Estimates, from a fitted model

ML-estimated total thermal conductivity [W/(m K)]
SrBPS5: 1.48
SrMoF6 (strontium molybdenum fluoride): 1.87
As2PbSSe3: 0.68
Cd2Ge (cadmium germanide): 12.1
Ca0.9Yb0.1Cl2 (calcium ytterbium chloride): 1.63
TbBiO3 (terbium bismuth oxide): 1.43
NaLaO2 (sodium lanthanum oxide): 3.30
Rb3NdCO5: 0.93
BaLiPb: 1.24
Ga2Os intermetallic: 7.7
Cd2Si (cadmium silicide): 7.4
PtSe1.25S0.75: 11.1
CsNa5Mg2Te3Se2: 0.93
CaFeSb: 2.70
O0.03S0.97: 1.82
TaHS3 (Pm-3m): 2.99
AsS3Pt: 6.8
CaSeO3: 2.17
Mn3Ge2Te6: 1.60
Ba2Cd3P10O30: 1.89
Be0.66Cd0.34Se (beryllium cadmium selenide): 3.33
Pb0.75Sr0.25Se (lead strontium selenide): 0.96
Ca1.008Mg0.984Fe0.005Mn0.003C2O5.82S0.18: 4.98
Ti5AlBi2: 4.55
Ba9ErCoSi6P13: 1.18
RbYS2O8 (P-3m1): 2.07
Os0.7Pt0.3 intermetallic: 53
Zn0.2Mg0.8Se (zinc magnesium selenide): 4.25
Rb3AgTe2 (rubidium silver telluride): 0.84
Li0.37Ag0.63InSe2 (lithium silver indium selenide): 0.91
AgCo1.87Sn0.13S4: 3.24
Ga4Si3Se12: 1.62